Rough figures, taken from calculations and perturbed at random.

The approximate r²SCAN+rVV10 with HSE06 band edges functional places the conduction offset (film less substrate) for the cubic SrF₂(111)/hexagonal Sc₂O₂S(0001) interface at 0.79 eV.
Note that the approximate HSE06 transition level above valence band (+5/+3) for C on O's site next to Ga on Zr's site in monoclinic ZrO2 (P21/c) (remark: the host may rearrange around C_O–Ga_Zr(+5); C_O–Ga_Zr(+5) may not be converged) is 2.4 eV.
Estimated hole barrier from the lower sheet into the upper for BN on HfSe2 (remark: this method failed a lab check: barrier for holes) (approximate r²SCAN+rVV10 with HSE06 band edges): 0.5 eV.
The predicted lowest energy found relative to the nearest pair (charge -2, 5.45 Å apart) for the Mg_Ga-Zn_Ga complex in gallium(III) phosphide, using approximate r2SCAN, is about -0.13 eV.
For a system consisting of interfacial N-site P in the Al₀.₂₅Ga₀.₇₅N/GaN(0001) heterostructure (0.71×10¹⁴ per cm²), the approximate r2SCAN segregation energy (from the interior of GaN) is -0.02 eV.
With the approximate HSE06 functional, the binding energy (positive if they attract) (between neutral defects) for the S_N-S_N complex in c-boron nitride works out to 0.9 eV.
For reference, the approximate HSE06 binding energy (positive if they attract) (Fermi level at the host's own trapped hole's level) for the S_O-Y_Hf complex in monoclinic hafnium dioxide (remark: S_O–Y_Hf(+7) may not be converged; S_O(+8) may not be converged; the host may rearrange around Y_Hf(+1); a level of S_O–Y_Hf may be missing) is about 1.00 eV.
As for In migration by the vacancy mechanism in TiO2 (I41/amd, anatase, on Ti's site, paired with a vacancy of Ti, charge -5) (remark: The guest and the vacancy have formal charges of one sign, so they may repel, and be kept together only by the definition), the upper bound on the migration barrier (in all three dimensions) with approximate r2SCAN comes out at 2.2 eV.
If approximate r²SCAN+rVV10 with HSE06 band edges is used for MoS₂/In2Se3-tet bilayer, the resulting electron barrier from the lower sheet into the upper is about -0.4 eV.
The predicted segregation energy at the deepest site for Y in Co at 450 K, using approximate r2SCAN, is -2.92 eV.
If approximate HSE06 is used for Ge diffusing interstitially in gallium(III) arsenide (charge state 0), the resulting migration barrier (in all three dimensions) is about 0.93 eV.
For reference, the approximate r2SCAN activation energy of diffusion for the Ge–vacancy pair moving on the W sublattice in wolfram is about 4.91 eV.
Result for the C_O-Sn_Si complex in α-quartz silicon dioxide (P3₂21) (remark: C_O–Sn_Si(+2) may not be converged; the host may rearrange around C_O–Sn_Si(+2)), approximate PBE0 level, transition level above valence band (+2/0): 2.9 eV.
Next is Ga diffusing interstitially in zircon-type ZrSiO₄ (I4₁/amd, charge state +1), where approximate r2SCAN puts the upper bound on the migration barrier (in all three dimensions) at 2.3 eV.
The approximate HSE06 data give the binding energy (positive if they attract) (between neutral defects) for Sc on Hf's site next to Zr on Hf's site in HfO2 (Pca21) as -0.15 eV.
We report the approximate r2SCAN metastable transition level above valence band (+1/0) for the B_Si-V_N complex in sinoite (disilicon dinitride oxide) (remark: B_Si–v_N can rearrange into a lower defect) as about 0.05 eV.
